Estimated by a model fitted to DFT

In(001) grown on V$_2$C(110) by surrogate r2SCAN+rVV10 → separation work 3.32 J/m2